Estimates from a network trained on simulations for known or invented materials.

Calculations on the junction between Ca₀.₅Pb₀.₅Zr₀.₅Ge₀.₅O₃ and BaZr₀.₅Ti₀.₅O₃, pseudomorphic on LaAl₀.₇₅In₀.₂₅O₃(001) with an ML model of a dielectric-dependent hybrid + spin-orbit coupling (remark: this method failed a lab check) yield a ΔEv (Ca₀.₅Pb₀.₅Zr₀.₅Ge₀.₅O₃ relative to BaZr₀.₅Ti₀.₅O₃) of 1.24 eV.

Calculations on the junction between NaSbO₃ and LaScO₃, pseudomorphic on CaTiO₃(001) with an ML model of a dielectric-dependent hybrid + spin-orbit coupling (remark: this method failed a lab check) yield a ΔEv (NaSbO₃ relative to LaScO₃) of -1.18 eV.